orthorhombic Sr$_4$Sb$_2$Te [Pbam], neutral Te vacancy, Te-rich conditions
functional: ML-r²SCAN
ΔE$_f$: 4.48 eV

Hf3SiC [Cmcm], neutral C vacancy, C-rich
functional: ML-r²SCAN
ΔE$_f$: 2.99 eV

trigonal Si$_3$Bi$_2$C$_3$N$_2$ [P3m1], neutral C vacancy, C-rich conditions
functional: ML-r²SCAN
ΔE$_f$: 1.49 eV

tetragonal Ta$_4$SbS [P4mm], neutral S vacancy, S-rich conditions
functional: ML-r²SCAN
ΔE$_f$: 3.01 eV

tetragonal WRe$_4$Al$_4$ [I4/mmm], neutral W vacancy, W-rich conditions
functional: ML-r²SCAN
ΔE$_f$: 2.38 eV

monoclinic Y(SeS$_4$)F [C2/m], neutral S vacancy, S-rich conditions
functional: ML-r²SCAN
ΔE$_f$: 0.27 eV

orthorhombic MgPd$_3$Zn$_2$ [Cmmm], neutral Pd vacancy, Pd-rich conditions
functional: ML-r²SCAN
ΔE$_f$: 1.73 eV

Dy9Y2Ho3Mg2B6O32 [R3m], neutral O vacancy, O-rich
functional: ML-r²SCAN
ΔE$_f$: 6.37 eV

tetragonal Be$_{13}$C$_5$N$_2$ [P4/mmm], neutral N vacancy, N-rich conditions
functional: ML-r²SCAN
ΔE$_f$: 5.49 eV

MgSi2O4 [I41/a], neutral O vacancy, O-rich
functional: ML-r2SCAN+U
ΔE$_f$: 5.78 eV

tetragonal CuHg$_2$AlSe$_4$ [I$\bar{4}$], neutral Hg vacancy, Hg-rich conditions
functional: ML-r²SCAN
ΔE$_f$: 1.04 eV

tetragonal TaIr$_5$Al$_4$ [P4/mmm], neutral Al vacancy, Al-rich conditions
functional: ML-LDA
ΔE$_f$: 2.76 eV